Estimates, from a fitted model

Specification: ML-estimated linear expansion coefficient of TeCdS2 (R-3m), 7.3 10⁻⁶ K⁻¹

Specification: ML-estimated linear expansion coefficient of CaCu3Ti3.6Fe0.4O12, 10.0 10⁻⁶ K⁻¹

Specification: ML-estimated linear expansion coefficient of AgB3.2O0.8, 6.9 10⁻⁶ K⁻¹

Specification: ML-estimated linear expansion coefficient of O9P2Sn2, 4.4 10⁻⁶ K⁻¹